Estimates for ideal, clean interfaces

[ML-r2SCAN+rVV10] Pm3̄n V₃Ge(111) deposited on P6₃/mcm Sc₅Ge₃(0001): work of separation per unit area = 2.94 J m-2
[ML-r2SCAN+rVV10] Fd3̄m TiW(110) [bcc (110)] deposited on I4̄2d ZnSnSb₂(101) (remark: this method failed a lab check: work of separation): work of separation per unit area = 2.45 J m-2
[ML-r2SCAN+rVV10] I4/mcm W₅Si₃(100) deposited on I4/mmm In(110): work of separation per unit area = 2.25 J m-2
[ML-r2SCAN+rVV10] P63/mmc Nb2GaC(0001) on F-43m CuI(110) (remark: this method failed a lab check: work of separation): work of separation per unit area = 1.96 J m-2
[ML-r2SCAN+rVV10] I4₁md TaAs(101) deposited on Fm3̄m Cu(111): work of separation per unit area = 2.59 J m-2
[ML-r2SCAN+rVV10] Pm3̄m LaB₆(111) deposited on Fm3̄m ScSb(100): work of separation per unit area = 0.96 J m-2
[ML-r2SCAN+rVV10] Pnma Ru₂Si(001) deposited on P4/mbm Hf₃Ge₂(111): work of separation per unit area = 4.26 J m-2
[ML-r2SCAN+rVV10] P6₃/mmc TaS₂(0001) deposited on Pm3̄m ScAl₃(111): work of separation per unit area = 1.8 J m-2
[ML-r2SCAN+rVV10] I4/mcm Cr₅B₃(101) deposited on Pm3̄m NdHg(100): work of separation per unit area = 3.73 J m-2
[ML-r2SCAN+rVV10] P6̄m2 WC(112̄0) deposited on R3̄c Ni₃C(011̄2): work of separation per unit area = 4.57 J m-2
[ML-r2SCAN+rVV10] Ag(111) in contact with Al₂SiO₅(001) (remark: this method failed a lab check: a work of adhesion's change between two substrates): interface separation energy = 0.64 J m-2
[ML-r2SCAN+rVV10] Fd3̄m LuIr₂(111) deposited on Fm3̄m Co₂MnAl(111): work of separation per unit area = 4.78 J m-2
[ML-r2SCAN+rVV10] P6/mmm YGa₂(0001) deposited on P6/mmm SrAg₅(0001): work of separation per unit area = 2.15 J m-2
[ML-r2SCAN+rVV10] Pm3̄n Nb₃Ge(110) deposited on R3̄c LaAlO₃(101̄4) (remark: this method failed a lab check: work of separation): work of separation per unit area = 2.17 J m-2
[ML-r2SCAN+rVV10] K(110) in contact with BiOCl(001) (remark: this method failed a lab check: a work of adhesion's change between two substrates): interface separation energy = 0.72 J m-2
[ML-r2SCAN+rVV10] R-3m Pt2Te3(0001) on Fd-3m ScNi2(100): work of separation per unit area = 2.06 J m-2
[ML-r2SCAN+rVV10] Cmcm Pd₃S(110) deposited on Pm3̄m FeNi₃(100): work of separation per unit area = 3.73 J m-2
[ML-r2SCAN+rVV10] Mg(0001) on KCl(001) (rock salt structure) (remark: this method failed a lab check: a work of adhesion's change between two substrates): interface separation energy = 0.2 J m-2
[ML-r2SCAN+rVV10] Cmc21 BaZnF4(010) on P42/mnm GeO2(100): work of separation per unit area = 0.89 J m-2
[ML-r2SCAN+rVV10] R-3m PtTe(0001) on Fm-3m Co(100): work of separation per unit area = 1.88 J m-2
[ML-r2SCAN+rVV10] P63/mmc Hf(0001) on P63/m Ti3Se4(10-10): work of separation per unit area = 2.29 J m-2
[ML-r2SCAN+rVV10] Pt(001) in contact with WB(110) (remark: this method has passed no lab check, and failed one on pairs that react): interface separation energy = 4.39 J m-2
[ML-r2SCAN+rVV10] P3̄m1 PtSe₂(0001) deposited on R3̄m RbSmS₂(101̄1) (remark: this method failed a lab check: work of separation): work of separation per unit area = 0.24 J m-2
[ML-r2SCAN+rVV10] P3₁21 IrGe₄(0001) deposited on P6/mmm AlB₂(0001): work of separation per unit area = 2.72 J m-2
[ML-r2SCAN+rVV10] P3̄m1 Tm₂O₂S(0001) deposited on Fm3̄m Rb₂O(111): work of separation per unit area = 0.45 J m-2
[ML-r2SCAN+rVV10] Fm-3m TiN(100) on Fm-3m KBr(100) (remark: this method failed a lab check: work of separation): work of separation per unit area = 0.33 J m-2
[ML-r2SCAN+rVV10] P4/mmm CoPt(100) deposited on Pnma SrHfO₃(001) (remark: this method failed a lab check: work of separation): work of separation per unit area = 1.49 J m-2
[ML-r2SCAN+rVV10] Im3̄m W(100) deposited on Fm3̄m CoSi₂(110): work of separation per unit area = 4.86 J m-2
[ML-r2SCAN+rVV10] Pm3̄m ZrRh₃(110) deposited on Fd3̄m MgCu₂(110): work of separation per unit area = 4.15 J m-2
[ML-r2SCAN+rVV10] Pmmn Cu₃Al(001) deposited on P6₃/mmc Hf(101̄0): work of separation per unit area = 3.53 J m-2
[ML-r2SCAN+rVV10] P6/mmm YB₂(112̄0) deposited on P6̄m2 LiPd(101̄1): work of separation per unit area = 2.36 J m-2
[ML-r2SCAN+rVV10] P3̄m1 MgBe₂N₂(0001) deposited on R3̄c AlF₃(011̄2): work of separation per unit area = 0.43 J m-2